Task: estimate the ML-r2SCAN result for Ta3Pd [Pm-3n].
Answer: plasma energy ħω_p 3.32 eV